To the reader: each result here is what a machine-learned model estimates the named functional would give, not a calculation or measurement. Some random noise has been added.

The predicted interface segregation energy for an extra Nb atom between lattice sites at the Ge(111) face beneath a layer of CoSi2 (remark: an idealized interface), using ML-r2SCAN, is about -3.5 eV.
According to ML-r2SCAN, the segregation energy for the Sc5Si3/Si(111) interface with a single Na interstitial (remark: an idealized interface) equals about -1.0 eV.
The ML-r2SCAN data give the segregation energy per dopant atom for a single Hf interstitial at an interface site in the amorphous Zr0.7La0.3O1.85/Si(001) stack (remark: an idealized interface; a learned potential made the glass) as about -2.8 eV.
In the case of an interface between amorphous Al2Si2O7 and Ge(001) containing the Cl interstitial (remark: an idealized interface; a learned potential made the glass), the bulk-to-interface segregation energy from ML-r2SCAN is about -2.1 eV.
Evaluating the segregation energy (best interface site versus semiconductor bulk, negative values favour pile-up) for an interface between amorphous Nb0.9Ti0.1O2.45 and SiGe(001) containing the Na_i defect (remark: an idealized interface; a learned potential made the glass) with ML-r2SCAN gives -3.28 eV.
